Machine-learning estimates, not calculations

formula & theory & remark & work of separation [J/m²] \\
\hline
film of monoclinic NbSe$_{3}$(10$\bar{1}$) on cubic Nb$_{3}$Pt(110) & ML-predicted r²SCAN+rVV10 & - & 2.55 \\
film of tetragonal InGaAs$_{2}$(100) [zincblende (110)] on tetragonal HgI$_{2}$(001) & ML-predicted r²SCAN+rVV10 & - & 0.21 \\
Pnma Ru2Si(100) on Pnma Sr3GeO(100) & ML-predicted r²SCAN+rVV10 & this method failed a lab check: work of separation & 2.24 \\
F-43m ZnS(111)B on P-3m1 Ge2Sb2Te5(0001) & ML-predicted r²SCAN+rVV10 & - & 0.38 \\